Approximate values from a learned model for real and hypothetical materials

InAs/Hg₀.₃₁₂₅Mg₀.₆₈₇₅S₀.₈₇₅Te₀.₁₂₅ heterojunction grown on InP(001) by ML-HSE06+SOC (remark: this method failed a lab check) -> conduction band offset ΔEc (positive if lower in the first layer) 0.53 eV
In0.0625Ga0.9375N/In0.375Al0.625N on GaN(0001) by ML-HSE06+SOC (remark: this method failed a lab check) -> conduction band offset ΔEc (positive if lower in the first layer) -0.22 eV
Ge₀.₁₂₅Si₀.₈₇₅/Ge heterojunction grown on ZnSe(110) by ML-HSE06+SOC (remark: this method failed a lab check) -> conduction band offset ΔEc (positive if lower in the first layer) 0.38 eV
AlAs/Ga₀.₂₅In₀.₇₅P heterojunction grown on InP(001) by ML-HSE06+SOC (remark: this method failed a lab check) -> conduction band offset ΔEc (positive if lower in the first layer) -0.27 eV
Cd₀.₁₈₇₅Zn₀.₈₁₂₅Se/ZnTe₀.₆₈₇₅S₀.₃₁₂₅ heterojunction grown on ZnSe(001) by ML-HSE06+SOC (remark: this method failed a lab check) -> conduction band offset ΔEc (positive if lower in the first layer) 0.53 eV
Al0.875Ga0.125As0.625Sb0.375/In0.375Ga0.625As0.8125Sb0.1875 on InP(001) by ML-HSE06+SOC (remark: this method failed a lab check) -> conduction band offset ΔEc (positive if lower in the first layer) -0.78 eV
Ga₀.₈₁₂₅Al₀.₁₈₇₅N/Zn₀.₉₃₇₅Cd₀.₀₆₂₅O heterojunction grown on AlN(0001) by ML-HSE06+SOC (remark: this method failed a lab check) -> conduction band offset ΔEc (positive if lower in the first layer) -0.83 eV
Hg0.3125Cd0.25Mg0.4375S/Cd0.375Mg0.625S on Cd0.4375Mg0.5625S(001) by ML-HSE06+SOC (remark: this method failed a lab check) -> conduction band offset ΔEc (positive if lower in the first layer) 0.75 eV
Mg₀.₈₇₅Hg₀.₁₂₅Te/MgSe heterojunction grown on CdTe(001) by ML-HSE06+SOC (remark: this method failed a lab check) -> conduction band offset ΔEc (positive if lower in the first layer) -0.23 eV
Ge₀.₈₇₅Si₀.₁₂₅/Si₀.₁₈₇₅Ge₀.₆₈₇₅Sn₀.₁₂₅ heterojunction grown on GaSb(001) by ML-HSE06+SOC (remark: this method failed a lab check) -> conduction band offset ΔEc (positive if lower in the first layer) 0.11 eV
Ga₀.₇₅In₀.₂₅N/Mg₀.₂₅Cd₀.₁₂₅Zn₀.₆₂₅O heterojunction grown on Cd₀.₂₅Zn₀.₇₅O(0001) by ML-HSE06+SOC (remark: this method failed a lab check) -> conduction band offset ΔEc (positive if lower in the first layer) 0.31 eV
InSb₀.₃₁₂₅P₀.₆₈₇₅/Ga₀.₄₃₇₅In₀.₅₆₂₅As heterojunction grown on InAs₀.₅P₀.₅(001) by ML-HSE06+SOC (remark: this method failed a lab check) -> conduction band offset ΔEc (positive if lower in the first layer) -0.30 eV
AlP₀.₃₁₂₅As₀.₆₈₇₅/Zn₀.₅Hg₀.₅S heterojunction grown on GaAs(001) by ML-HSE06+SOC (remark: this method failed a lab check) -> conduction band offset ΔEc (positive if lower in the first layer) -0.86 eV
In₀.₁₂₅Al₀.₁₈₇₅Ga₀.₆₈₇₅As₀.₅₆₂₅P₀.₄₃₇₅/GaP₀.₅As₀.₅ heterojunction grown on AlP(001) by ML-HSE06+SOC (remark: this method failed a lab check) -> conduction band offset ΔEc (positive if lower in the first layer) 0.11 eV
Ge/In₀.₁₂₅Al₀.₈₇₅P₀.₅₆₂₅Sb₀.₄₃₇₅ heterojunction grown on GaAs₀.₃₁₂₅Sb₀.₆₈₇₅(001) by ML-HSE06+SOC (remark: this method failed a lab check) -> conduction band offset ΔEc (positive if lower in the first layer) 0.47 eV
Ga₀.₇₅In₀.₂₅As/InSb₀.₆₂₅P₀.₃₇₅ heterojunction grown on InAs(110) by ML-HSE06+SOC (remark: this method failed a lab check) -> conduction band offset ΔEc (positive if lower in the first layer) 0.64 eV
Cd₀.₆₂₅Zn₀.₃₇₅Se/In₀.₈₁₂₅Ga₀.₁₈₇₅As₀.₃₇₅P₀.₆₂₅ heterojunction grown on InAs(001) by ML-HSE06+SOC (remark: this method failed a lab check) -> conduction band offset ΔEc (positive if lower in the first layer) -0.15 eV
In0.125Ga0.875As/Si0.09375Ge0.90625 on GaAs(001) by ML-HSE06+SOC (remark: this method failed a lab check) -> conduction band offset ΔEc (positive if lower in the first layer) 0.15 eV
InAs/In₀.₆₂₅Al₀.₃₇₅As₀.₅Sb₀.₅ heterojunction grown on GaP₀.₁₂₅Sb₀.₈₇₅(001) by ML-HSE06+SOC (remark: this method failed a lab check) -> conduction band offset ΔEc (positive if lower in the first layer) 0.77 eV
Ge0.875Sn0.125/GaAs on Ge(110) by ML-HSE06+SOC (remark: this method failed a lab check) -> conduction band offset ΔEc (positive if lower in the first layer) 0.20 eV
GaSb₀.₀₆₂₅As₀.₉₃₇₅/Al₀.₆₈₇₅Ga₀.₃₁₂₅As₀.₅₆₂₅Sb₀.₄₃₇₅ heterojunction grown on InP(001) by ML-HSE06+SOC (remark: this method failed a lab check) -> conduction band offset ΔEc (positive if lower in the first layer) 0.79 eV
Ge₀.₄₃₇₅Si₀.₅₆₂₅/Sn₀.₀₆₂₅Ge₀.₉₃₇₅ heterojunction grown on Ge(110) by ML-HSE06+SOC (remark: this method failed a lab check) -> conduction band offset ΔEc (positive if lower in the first layer) 0.10 eV
In₀.₃₇₅Ga₀.₆₂₅As₀.₅Sb₀.₅/In₀.₀₆₂₅Al₀.₈₇₅Ga₀.₀₆₂₅Sb heterojunction grown on AlSb(110) by ML-HSE06+SOC (remark: this method failed a lab check) -> conduction band offset ΔEc (positive if lower in the first layer) 1.19 eV
Ga₀.₁₂₅In₀.₈₇₅As/Al₀.₀₆₂₅In₀.₉₃₇₅P heterojunction grown on In₀.₇₅Al₀.₂₅As(001) by ML-HSE06+SOC (remark: this method failed a lab check) -> conduction band offset ΔEc (positive if lower in the first layer) 0.55 eV